Machine-learning estimates, not calculations

Crystal & Space group & Case & Functional & Result \\
\hline
bulk hexagonal BN & - & 1NN complex of a single Al atom replacing B with Li at a site normally held by B & ML-estimated HSE06 & binding energy with the Fermi level at the conduction band's bottom -0.4 eV \\
sinoite (Si2N2O) & - & single Fe interstitial next to an interstitial Co atom & ML-predicted HSE06 & binding energy (positive if they attract) (Fermi level at mid-gap) 0.42 eV \\
θ-Al2O3 & - & Lu on Al's site next to Ta on Al's site & ML-predicted HSE06 & binding energy (positive if they attract) (Fermi level at the valence band's top) -0.12 eV \\
wurtzite GaN & P63mc & complex of Si at a site normally held by Ga and interstitial K at nearest-neighbour separation & ML-HSE06 & fixed-charge binding energy for Si_Ga(+1) + K_i(+1) → Si_Ga–K_i(+2) -0.46 eV \\
c-Si & - & copper interstitial next to a manganese interstitial & ML-HSE06 & neutral binding energy 0.87 eV \\
A-La2O3 & - & first-neighbour pair formed by substitutional Cd on the La site and the La vacancy & estimated HSE06 & pair binding energy at total charge 0 0.86 eV \\
4H-SiC & P63mc & Ge on C's site next to vanadium (V, which isn't a vacancy) on Si's site & estimated HSE06 & complex binding energy for neutral pair from neutral constituents (isolated defects minus complex) 0.56 eV \\
MgO & Fm-3m & interstitial F atom as a nearest neighbour of one Li atom in an interstitial position & ML-estimated HSE06 & pair binding energy (F_i(0) + Li_i(+1) → F_i–Li_i(+1)) 0.31 eV \\
germanium & - & substitutional vanadium atom adjacent to a substitutional bismuth atom & surrogate HSE06 & complex binding energy for Bi_Ge^{1+} + vanadium_Ge^{1-} → (Bi_Ge–vanadium_Ge)^{0} (positive if bound) 0.77 eV \\
quartz-type GeO2 & - & Sn substituting for Ge beside S at an O site & ML-predicted HSE06 & binding energy (positive if they attract) (S_O(+2) + Sn_Ge(+1) → S_O–Sn_Ge(+3)) 0.81 eV \\
α-quartz SiO2 & P3221 & nearest-neighbor pair of a hydrogen atom at an interstitial site and selenium substituting for oxygen & estimated HSE06 & binding energy in the neutral charge state 0.26 eV \\
tungstenite (WS2) & P63/mmc & first-neighbour pair formed by the Fe_W substitutional defect and a single Cl atom replacing S & surrogate HSE06 & fixed-charge binding energy for Cl_S(+1) + Fe_W(-2) → Cl_S–Fe_W(-1) 1.46 eV \\